AlO2H(100)/SrBi2Ta2O9(110) heterostructure; ML-r2SCAN+rVV10 with HSE06 band edges; hole barrier from the film into the substrate -0.5 eV
Pca21 HfO2(110) on P-3m1 Pr2O2Se(0001); ML-r2SCAN+rVV10 with HSE06 band edges (remark: 4f levels left out); hole barrier from the film into the substrate -2.0 eV
YSF(10-10)/MoSe2(0001) heterostructure; ML-r2SCAN+rVV10 with HSE06 band edges; hole barrier from the film into the substrate -1.8 eV
SnS2(0001)/PbTe(110) heterostructure, fit 2; ML-r2SCAN+rVV10 with HSE06 band edges; hole barrier from the film into the substrate -2.1 eV
KMgF3(110)/hexagonal Si3N4(10-10) heterostructure; ML-r2SCAN+rVV10 with HSE06 band edges; hole barrier from the film into the substrate -4.4 eV
ScN(100)/MgSiAs2(001) heterostructure, fit 2; ML-r2SCAN+rVV10 with HSE06 band edges; hole barrier from the film into the substrate 0.0 eV
cubic C(110)/ZrOS(110) heterostructure; ML-r2SCAN+rVV10 with HSE06 band edges; hole barrier from the film into the substrate 0.9 eV
GdNbO4(010)/hexagonal BN(0001) heterostructure; ML-r2SCAN+rVV10 with HSE06 band edges (remark: 4f levels left out); hole barrier from the film into the substrate -1.6 eV
Sr3P4(100)/BeTe(110) heterostructure; ML-r2SCAN+rVV10 with HSE06 band edges; hole barrier from the film into the substrate 0.2 eV
CdCN2(11-20)/SrCO3(101) heterostructure; ML-r2SCAN+rVV10 with HSE06 band edges; hole barrier from the film into the substrate 1.9 eV
F-43m BeSe(110) on F-43m InP(111)B; ML-r2SCAN+rVV10 with HSE06 band edges; hole barrier from the film into the substrate -0.8 eV
MgO(100)/Bi2Se3(0001) heterostructure; ML-r2SCAN+rVV10 with HSE06 band edges; hole barrier from the film into the substrate -0.6 eV